Surrogate-model predictions

compound, system, method, migration barrier [eV]
monoclinic HfO2, "Co(i), q = +1", ML-estimated HSE06, 3.04